Surrogate-model predictions

ML-predicted hybrid DFT (HSE06) predicts that the complex formed by a substitutional aluminum impurity and a substitutional selenium impurity in cubic diamond (C) has a binding energy (positive if they attract) (Al_C(-1) + Se_C(0) → Al_C–Se_C(-1)) of -0.03 eV.
ML-predicted DFT (r2SCAN) gives B migration by the interstitial mechanism in CaF2 (Fm-3m) (fluorite-type, charge +1) a migration barrier of 1.38 eV.
ML-predicted hybrid DFT (HSE06) predicts that the complex formed by an indium-for-zirconium substitution and cobalt at an interstitial site in baddeleyite (ZrO2) (remark: shallow levels aren't counted) has a transition level above valence band (+2/+1) of 1.43 eV.
ML-predicted hybrid DFT (HSE06) gives the complex formed by a tellurium-for-nitrogen substitution and a nitrogen vacancy in wurtzite AlN (P63mc) (remark: shallow levels aren't counted) a transition level above valence band (+1/0) of 3.92 eV.
estimated hybrid DFT (HSE06) predicts that the complex formed by a monovacancy and carbon at an interstitial site in diamond cubic Si (Fd-3m) (remark: shallow levels aren't counted) has a transition level above valence band (0/-1) of 0.93 eV.
ML-hybrid DFT (HSE06) gives the complex formed by an indium-for-silicon substitution and hydrogen at an interstitial site in β-Si3N4 (remark: shallow levels aren't counted) a transition level above valence band (0/-2) of 4 eV.
ML-DFT (r2SCAN) predicts that W_i diffusion in rhombohedral Al2O3 (R-3c) (corundum, q = +3) has a migration barrier of 3.56 eV.
estimated hybrid DFT (HSE06) predicts that Cl on O's site next to Li on Ga's site in β-Ga2O3 (C2/m) has a binding energy (positive if they attract) (Fermi level at mid-gap) of 1.67 eV.